Estimated by a model fitted to DFT

Q: What does ML-estimated HSE give for a tungsten-for-hafnium substitution paired with a boron-for-hafnium substitution in o-hafnium dioxide [Pca2_1] (remark: shallow levels aren't counted)?
A: The donor level (+1/0) above Ev is 3.37 eV.